Estimates for ideal, clean interfaces

Task: estimate the ML-predicted r²SCAN+rVV10 result for a film of C15 YNi$_{2}$(111) on orthorhombic BaZnF$_{4}$(010) (remark: this method failed a lab check: work of separation).
Answer: work of separation 0.93 J/m²

Q: What does ML-predicted r²SCAN+rVV10 give for a film of cubic YZn(100) on tetragonal Mo$_{5}$Ge$_{3}$(100)?
A: The work of separation is 2.89 J/m².